compound  symmetry  theory  remark  highest zone-center phonon [cm-1]
CaCuAs2O7  P2_1/c  ML-r2SCAN  without LO-TO splitting  933
B22P4S3  R-3m  ML-HSEsol  without LO-TO splitting  1102
LaGdSc2Se6  P-1  ML-r2SCAN+rVV10  without LO-TO splitting  262
NiFe2  C2/c  ML-r2SCAN  without LO-TO splitting  299
SrRu2In2  I4/mmm  ML-r2SCAN  without LO-TO splitting  210
Zn3AlAs3  C2/m  ML-r2SCAN  without LO-TO splitting  341
Li15Te3Pd20O2  I4/mmm  ML-r2SCAN  without LO-TO splitting  497
KNbS2  P6_3/mmc  ML-r2SCAN  without LO-TO splitting  415
Mg29Mn7Co2O40  I-4m2  ML-r2SCAN+U  without LO-TO splitting  644
MoRuGe  Pnma  ML-r2SCAN  without LO-TO splitting  289
CsV12CoBr12F12  P3m1  ML-r2SCAN+U  without LO-TO splitting  437
TlAgV2O6  C2/c  ML-r2SCANh  without LO-TO splitting  971